Surrogate-model predictions

{"compound": "rhombohedral LiPb(11-20)/rutile RuO2(100) interface", "method": "estimated r²SCAN+rVV10", "work of separation [J/m²]": 1.82}
{"compound": "hexagonal K3Bi(0001)/orthorhombic Al4CO4(110) interface", "method": "estimated r²SCAN+rVV10", "work of separation [J/m²]": 0.73}
{"compound": "cubic TmAu(111)/monoclinic MoO2(010) interface", "method": "estimated r²SCAN+rVV10", "work of separation [J/m²]": 2.52}
{"compound": "P63/mmc Dy(10-10) on P-6m2 MoP(10-11)", "method": "estimated r²SCAN+rVV10", "work of separation [J/m²]": 3.49}
{"compound": "cubic NiMnSb(110)/rhombohedral B6P(10-11) interface", "method": "estimated r²SCAN+rVV10", "remark": "this method failed a lab check: work of separation", "work of separation [J/m²]": 2.81}
{"compound": "P4/mbm V3B2(100) on P4/mbm Ta3B2(100)", "method": "estimated r²SCAN+rVV10", "work of separation [J/m²]": 4.98}
{"compound": "P63/mmc GaS(0001) on F-43m SiC(111)B", "method": "estimated r²SCAN+rVV10", "work of separation [J/m²]": 0.57}
{"compound": "hexagonal SrPd5(11-21)/rhombohedral LiPb(10-11) interface", "method": "estimated r²SCAN+rVV10", "work of separation [J/m²]": 2.22}
{"compound": "I4/mmm Y2BiO2(001) on P42/nmc HfO2(001)", "method": "estimated r²SCAN+rVV10", "remark": "this method failed a lab check: work of separation", "work of separation [J/m²]": 1.79}
{"compound": "hexagonal Ta4AlC3(0001)/L12 HfIr3(100) interface", "method": "estimated r²SCAN+rVV10", "work of separation [J/m²]": 6.84}
{"compound": "pyrite-type PdSb2(110)/cubic Ca3SnO(110) interface", "method": "estimated r²SCAN+rVV10", "remark": "this method failed a lab check: work of separation", "work of separation [J/m²]": 1.7}
{"compound": "Pm-3m MgAg(110) on Pbcm PbO(100)", "method": "estimated r²SCAN+rVV10", "remark": "this method failed a lab check: work of separation", "work of separation [J/m²]": 0.47}